# ML estimates

We ran ML-r2SCAN on the rhombohedral Th₂BiP (101̄7) surface (No. 166) and found that its γ_surf is 0.99 J m⁻².
When the orthorhombic Sr₃LaInCoBi (1 3 1) surface (No. 63) is calculated with ML-r2SCAN, the γ_surf is 0.59 J m⁻².